Estimates, from a fitted model

Columns: ML-estimated band gap [eV]; ML-estimated rigidity modulus [gigapascals]; ML-estimated volume per atom [Å³]
Zn₄MgS₅: 3.85 29.0 20.3
YTa₂NO₅: 2.54 98 12.07
CsCuZrTe2.82S0.18: 0.40 16.3 31.0
hexagonal GeSe₀.₃Te₀.₇ (space group #186): 0.62 19.0 26.0
I₀.₁Ga₀.₉N: 3.04 90 12.69
PtTa₂O₆: 2.47 86 11.77
Cs₃In₆PS₁₃: 2.75 12.8 28.1
Ni₀.₄Mn₀.₆SnN₂: 1.13 81 11.91
Re1.8W0.2N2ClF9: 2.43 6.8 17.00
K₀.₅Na₀.₅TaO₃: 3.76 116 12.55
KYbS₂O₈: 3.60 27.2 13.38
LuCo4Ge2RuO11: 1.94 65 10.93
FeBiW2O9: 2.27 49.1 12.65
Cu₂ZnSn₀.₄₉Ge₀.₅₁S₄: 1.77 31.9 19.34
EuScK₀.₂Cu₀.₈S₃: 1.64 36.4 20.6
Rb2EuAg4Sb6S15: 1.27 13.0 24.9